Ir₂SO₆ (P1̄)
functional: ML-HSE
static dielectric constant ε_0: 8

(331) IrFeV₂ surface (Fm3̄m)
functional: ML-r²SCAN
workfunction: 4.3 eV

1T-TaSe₂–monolayer InSe interface
functional: ML-r2SCAN+rVV10
energy per unit area to separate the interface into unrelaxed slabs: 0.2 J/m2

Im-3m Ta(110) on R-3 ZnSnF6(01-12)
functional: ML-r2SCAN+rVV10
remark: this method failed a lab check
work of separation W_sep: 2.8 J/m2